# ML estimates for known or invented materials (not calculations)

C on N's site in InGa3N4 (Cmc21) was studied in ML-hybrid DFT (HSE06) (remark: further charges may be stable), where its (0/+1) charge transition level above the VBM equals 0.20 eV.

LaNbZrOx glass (La:Nb:Zr = 37:32:31) was studied in ML-r2SCAN+rVV10 (remark: a learned potential made the glass), where its E_form equals -3.47 eV/atom.

Within ML-HSEsol, CsKVCu4SbTe8 (Ama2) is found to have an εs of 11.8.

Mn4O3(SO4) (P1) was studied in ML-r2SCAN+U, with HSE06's ε∞, where its εs equals 9.1.

Within ML-r2SCAN with HSE06 band edges, a potassium vacancy (V_K) in AgKIn2O4 (P-6m2) (remark: further charges may be stable) is found to have a (−1/0) charge transition level above the VBM of 0.37 eV.

the Zr2Rh/4H-SiC (000-1) metal-semiconductor junction was studied in ML-r2SCAN with HSE06 band edges (remark: this method failed a lab check), where its Schottky barrier height for electrons equals 1.58 eV.

Rh2AgGe (I4/mmm) was studied in ML-DFT (r2SCAN), where its shear modulus equals 60 GPa.

Within ML-r2SCAN+rVV10, ZnIn2GeN4 (I-4) (temperature: 300) is found to have an isotopically pure average lattice thermal conductivity at room temperature (r2SCAN, BTE) of 51 W m⁻¹ K⁻¹.